Estimates for ideal, clean interfaces

BiCuS2 (001) (Pnma)/BaNb2O6 (001) (C2221) stack / ML-predicted r2SCAN+rVV10 / W_sep 0.99 J m-2